Formula	Space group	System	Theory	Remark	Result
a-ZrO2 with a Mo3Tc metal gate	-	-	ML-r²SCAN	a learned potential made the glass; this method failed a lab check	effective work function 4.0 eV
monoclinic K2ZnZrSe4	No. 8	substitutional Nb impurity at the Zr site	ML-r2SCAN with HSE06 band edges	further charges may be stable	(0/1+) donor level above the valence band 0.8 eV
orthorhombic MgAl2SiN4	No. 62	N vacancy (V(N)) diffusion, ion charge: -3, path: the easiest	ML-HSE06 on a learned potential's paths	-	barrier height for migration 2.1 eV
monoclinic MgCr2Si2Ni2Se10	No. 14	-	ML-r2SCAN and r2SCAN+rVV10	-	ε_inf 10
rhombohedral LaAlO3(01-12)/tetragonal BaTiO3(100) interface	-	-	ML-r2SCAN+rVV10	this method failed a lab check	work per unit area to separate the interface into two free surfaces 2.1 J/m²
ZnV2O6	Pbcn	Mg on Zn's site	ML-HSE	further charges may be stable	(0/1+) donor level above the valence band 0.4 eV
monoclinic ZrReO4	No. 14	Zr–Re exchange defect, charge: 0	ML-r²SCAN	-	antisite pair formation energy (nearby sites) 1.2 eV
monoclinic TlIn2Br3	No. 11	-	ML-r2SCAN+rVV10	-	electron band mass 0.4 m0
orthorhombic ordered Cd0.5Zn0.5Se0.5S0.5	No. 29	-	ML-r2SCAN+rVV10	-	B0 66 GPa
monoclinic Zr2IrGa3	No. 8	neutral vacancy on the Ga sublattice, Ga-rich conditions	ML-r²SCAN	-	energy of formation 1.8 eV
Fm-3m SrSe(100) on I41/a BaAu2O4(112)	-	-	ML-r2SCAN+rVV10 with HSE06 band edges	-	barrier height for holes going from SrSe to BaAu2O4 0.8 eV
79.3HfO2-8.7Nb2O5-12TeO2 glass (mol%)	-	-	ML-r²SCAN	a learned potential made the glass	low-frequency dielectric constant 19
non-crystalline Co66Fe26W8	-	-	ML-r²SCAN	a learned potential made the glass; the modulus is about 15% above a fully relaxed glass's	Young modulus 170 GPa
Si0.96Y0.04O1.644N0.224 glass	-	-	ML-r²SCAN	a learned potential made the glass	predicted band gap including tail states 4.0 eV
tetragonal Li2YTa8O8	No. 139	-	ML-HSE	-	predicted VBM–CBM gap 0.0 eV
monoclinic C12H20P2O	No. 4	-	ML-r2SCAN+rVV10	-	effective hole mass 9 m0
tetragonal ordered Mg0.5Zn0.5GeAs2	No. 82	vacancy on the As sublattice	ML-HSE	further charges may be stable	(1-/0) acceptor level above the valence band 0.5 eV
monoclinic Na3AgHf2Se6	No. 12	substitutional Fe impurity at the Na site	ML-HSE	further charges may be stable	(0/1+) donor level above the valence band 1.1 eV
tetragonal elemental tin	No. 141	isolated Co solute atom	ML-r²SCAN	-	enthalpy of solution from the pure element 1.3 eV
AgInTe2(001) covered by LiNbO2(0001)	-	-	ML-r2SCAN+rVV10 with HSE06 band edges	-	barrier height for holes going from LiNbO2 to AgInTe2 0.4 eV
trigonal Ba6PtY	No. 163	Ba diffusing interstitially, path: the easiest	ML-r2SCAN on a learned potential's paths	-	barrier height for migration 0.2 eV
C2/m Ni3Sn4(100) on P3221 SiO2(01-11)	-	-	ML-r2SCAN+rVV10	this method failed a lab check	work per unit area to separate the interface into two free surfaces 1.5 J/m²
Cd3ZnTe4	I-42m	Li on Zn's site	an ML model of the study of a defect (r2SCAN+rVV10, against HSE06's band edges)	further charges may be stable	E_form (mid-gap Fermi level, growth conditions favoring the defect) 0.1 eV
rhombohedral YBi3Te6	No. 166	-	ML-r2SCAN+rVV10	-	B0 28 GPa
Sb28Te56Se16 glass	-	-	ML-r²SCAN	a learned potential made the glass	low-frequency dielectric constant 41
junction between In0.5Ga0.5As0.8125P0.1875 and Hg0.5Zn0.5Se0.6875Te0.3125, pseudomorphic on InP(001)	-	-	ML-HSE06 + SOC	this method failed a lab check	barrier height for holes going from In0.5Ga0.5As0.8125P0.1875 to Hg0.5Zn0.5Se0.6875Te0.3125 0.0 eV
α-pentalithium aluminate	-	substitutional Ca impurity at the Li site	ML-r2SCAN with HSE06 band edges	further charges may be stable	(0/1+) donor level above the valence band 6.1 eV
orthorhombic BaMgGe	No. 62	-	ML-r2SCAN+rVV10	-	modulus of rigidity (G) 26 GPa
triclinic Rb2Tb2SbSe5 (010) surface	No. 2	from the bulk band edges	ML-r2SCAN+rVV10	4f levels left out	ionization potential 3.8 eV
LaFe3Al2	Cmmm	Fe and La on each other's sites, charge: 0	ML-r²SCAN	-	antisite pair formation energy (nearby sites) 3.3 eV
NaF(001)/Au(001) interface	-	-	ML-r2SCAN+rVV10 with HSE06 band edges	-	electron barrier height 4.9 eV
monoclinic GeCrSe5	No. 4	-	ML-r2SCAN+rVV10	-	formation energy -0.4 eV/atom